Output of a DFT surrogate:

Crystal, Space group, Case, Theory, Result
Ba3AuC, Pm-3m, -, ML-r2SCAN, Poisson's ratio 0.284
Ca4ZnAl12, Im-3m, -, ML-r2SCAN, average speed of sound 4.29 km/s
Ho(SeO3)I, P2_1/c, -, ML-r2SCAN shifted to the HSE06 gap, n(0) 2.05
YHfTe4, I4_1/amd, -, ML-r2SCAN+rVV10, interband imaginary permittivity ε″ at 2 eV 8.4
Sc2CrAl, Fm-3m, "neutral vacancy on the Cr sublattice, Cr-rich regime", ML-r2SCAN, change in total magnetization -3.06 Bohr magnetons
La9Al3Ag2, Iba2, -, ML-r2SCAN, largest principal plasma frequency 1.73 eV
Fe(C2H4)(PO4), Pccn, -, ML-r2SCAN shifted to the HSE06 gap, predicted offset of the absorption onset above the band gap 0.056 eV
Sc2Nb3Mn9Al, Imma, -, ML-PBEsol, ferromagnetic stabilization energy relative to the lowest competing magnetic order 1 meV per magnetic atom